Surrogate-model predictions

estimated r²SCAN+rVV10 predicts that P63/mmc Lu(0001) on Fm-3m PtIn2(111) has a work of separation per unit area of 2.55 J/m2.
estimated r²SCAN+rVV10 predicts that P63/mmc InGaO3(0001) on Pnnm FeSe2(001) has a work of separation per unit area of 1.2 J/m2.
estimated r²SCAN+rVV10 predicts that P4/mmm CoPt(001) on Im-3m Nb(100) has a work of separation per unit area of 4.64 J/m2.
estimated r²SCAN+rVV10 gives P-3m1 HfSe2(0001) on R-3 MgPSe3(0001) a work of separation per unit area of 0.28 J/m2.
estimated r²SCAN+rVV10 predicts that Im-3m W(111) on Fm-3m Co2MnSi(110) has a work of separation per unit area of 4.41 J/m2.
estimated r²SCAN+rVV10 gives tetragonal CoPt(001) deposited on tetragonal TiSb2(110) a work of separation per unit area of 3.59 J/m2.
estimated r²SCAN+rVV10 predicts that a TiN(001)/Pt-terminated PtCoO2(0001) stack (remark: this method has passed no lab check, and failed one on pairs that react) has an interface separation energy of 3.89 J/m2.
estimated r²SCAN+rVV10 predicts that rhombohedral RbSmSe2(10-14) deposited on orthorhombic CaCl2(110) has a work of separation per unit area of 0.63 J/m2.
estimated r²SCAN+rVV10 predicts that orthorhombic FeAl3Si2(001) deposited on cubic CsF(100) (remark: this method failed a lab check: work of separation) has a work of separation per unit area of 0.96 J/m2.
estimated r²SCAN+rVV10 predicts that α-Al(111) deposited on rhombohedral MgCN2(11-20) (remark: this method failed a lab check: work of separation) has a work of separation per unit area of 0.58 J/m2.
estimated r²SCAN+rVV10 predicts that monoclinic TiS3(001) deposited on orthorhombic Zn2SnO4(100) [spinel (110)] has a work of separation per unit area of 0.5 J/m2.
estimated r²SCAN+rVV10 predicts that orthorhombic IrGe(001) deposited on cubic YPt3(100) has a work of separation per unit area of 3.4 J/m2.
estimated r²SCAN+rVV10 gives monoclinic NbTe2(20-1) deposited on cubic YB6(111) a work of separation per unit area of 0.58 J/m2.
estimated r²SCAN+rVV10 gives hexagonal AlN(0001)B deposited on rhombohedral NiCl2(0001) a work of separation per unit area of 0.5 J/m2.
estimated r²SCAN+rVV10 gives CuZn(110) on Ca-ended CaTiO3(010) (orthorhombic perovskite structure) (remark: this method failed a lab check: a work of adhesion's change between two substrates) an interface separation energy of 0.86 J/m2.
estimated r²SCAN+rVV10 predicts that hexagonal NbSe2(0001) deposited on cubic Si(111) (remark: this method failed a lab check: work of separation) has a work of separation per unit area of 1.42 J/m2.